Surrogate-model predictions

- hexagonal AgCoO2(10-10) covered by rhombohedral CuGaO2(01-12): estimated r2SCAN+rVV10 ideal work of separation 1.31 J/m^2
- marcasite-type NiSb2(110) covered by orthorhombic SrNbO3(010): estimated r2SCAN+rVV10 ideal work of separation 1.81 J/m^2
- CsCl-type TlCl(110) covered by orthorhombic Ru2Si(010): estimated r2SCAN+rVV10 (remark: this method failed a lab check: work of separation) ideal work of separation 1.01 J/m^2
- In(101) on Ta3N5(110) (pseudobrookite structure): estimated r2SCAN+rVV10 (remark: this method failed its lab check) ideal work of separation 0.9 J/m^2
- C15 ZrW2(111) covered by fcc Rh(110): estimated r2SCAN+rVV10 ideal work of separation 5.89 J/m^2
- fcc Co(110) covered by orthorhombic Mo2C(010): estimated r2SCAN+rVV10 ideal work of separation 4.04 J/m^2
- Fd-3m YPt2(111) on P6322 Ni3N(0001): estimated r2SCAN+rVV10 ideal work of separation 3.87 J/m^2
- orthorhombic Ag2BaSnSe4(010) covered by L10 MnPt(110): estimated r2SCAN+rVV10 (remark: this method failed a lab check: work of separation) ideal work of separation 1.6 J/m^2
- I4/mmm TiGa3(112) on Pnma Sr2Si(001): estimated r2SCAN+rVV10 (remark: this method failed a lab check: work of separation) ideal work of separation 1.44 J/m^2
- tetragonal NiSi3P4(102) covered by cubic LuRh2(110): estimated r2SCAN+rVV10 (remark: this method failed a lab check: work of separation) ideal work of separation 3.21 J/m^2
- cubic HfRu(100) covered by rutile RuO2(110): estimated r2SCAN+rVV10 ideal work of separation 6.66 J/m^2
- orthorhombic CaBr2(110) covered by tetragonal Ba2TiSi2O8(110): estimated r2SCAN+rVV10 ideal work of separation 0.9 J/m^2
- I4/mmm SrGa4(112) on Fm-3m RbF(100): estimated r2SCAN+rVV10 (remark: this method failed a lab check: work of separation) ideal work of separation 0.42 J/m^2
- V(110) on top of quartz-structured GeO2(0001): estimated r2SCAN+rVV10 (remark: this method failed a lab check: a work of adhesion's change between two substrates) ideal work of separation 2.9 J/m^2
- tetragonal TiH2(101) covered by orthorhombic Cr3C2(100): estimated r2SCAN+rVV10 ideal work of separation 3.4 J/m^2
- Pnma Sr3SiO(100) on I222 Ag2BaSnS4(001): estimated r2SCAN+rVV10 ideal work of separation 1.42 J/m^2
- I4/mmm TiAl3(112) on R-3m Y2C(10-14): estimated r2SCAN+rVV10 ideal work of separation 2.2 J/m^2
- L12 NbIr3(100) covered by hexagonal TaS2(0001): estimated r2SCAN+rVV10 ideal work of separation 2.87 J/m^2
- rhombohedral Ni3Se2(10-11) covered by rhombohedral Ti8C5(01-12): estimated r2SCAN+rVV10 ideal work of separation 2.5 J/m^2
- P63/mmc Zr(0001) on Fm-3m K2Te(111): estimated r2SCAN+rVV10 (remark: this method failed a lab check: work of separation) ideal work of separation 0.73 J/m^2
- cubic SiGe(110) covered by rhombohedral SrCN2(01-12): estimated r2SCAN+rVV10 ideal work of separation 1.23 J/m^2
- hexagonal ZnO(10-10) covered by orthorhombic Nb5B6(010): estimated r2SCAN+rVV10 (remark: this method failed a lab check: work of separation) ideal work of separation 2.59 J/m^2
- fcc Cu(100) covered by bcc Mo(110): estimated r2SCAN+rVV10 ideal work of separation 4.29 J/m^2
- hexagonal Hf(10-11) covered by hexagonal Pd2Si(11-21): estimated r2SCAN+rVV10 ideal work of separation 3.99 J/m^2
- hexagonal LiO(10-10) covered by orthorhombic FeAl6(001): estimated r2SCAN+rVV10 (remark: this method failed a lab check: work of separation) ideal work of separation 4.17 J/m^2
- Rh(111) on top of Ti-terminated Ti2SC(0001): estimated r2SCAN+rVV10 (remark: this method has passed no lab check, and failed one on pairs that react) ideal work of separation 5.84 J/m^2
- body-centered tetragonal In(110) covered by hexagonal LaZn5(10-10): estimated r2SCAN+rVV10 ideal work of separation 1.8 J/m^2
- rhombohedral ScBO3(10-14) covered by orthorhombic Sr2SnS4(010): estimated r2SCAN+rVV10 ideal work of separation 0.54 J/m^2
- bcc W(110) covered by hexagonal AuSn(10-10): estimated r2SCAN+rVV10 ideal work of separation 2.87 J/m^2
- B2 TbMg(110) covered by cubic Ir3Ge7(110): estimated r2SCAN+rVV10 ideal work of separation 2.61 J/m^2
- Fd-3m MgCu2(100) on R-3m PtTe(0001): estimated r2SCAN+rVV10 ideal work of separation 1.36 J/m^2
- cubic ScAuSn(100) covered by β′-NbRu(101): estimated r2SCAN+rVV10 (remark: this method failed a lab check: work of separation) ideal work of separation 2.89 J/m^2